Estimated by a model fitted to DFT

At the ML-predicted HSE06 level, B on the Hf site next to the O vacancy in m-HfO2 shows a complex binding energy, B_Hf(-1) + v_O(0) → B_Hf–v_O(-1) of 0.76 eV. According to estimated HSE06, Cr in place of one C atom beside a Ba atom occupying a C site in 4H-SiC (remark: shallow levels aren't counted) has a location of ε(-1/-2) above the valence band edge of 2.71 eV.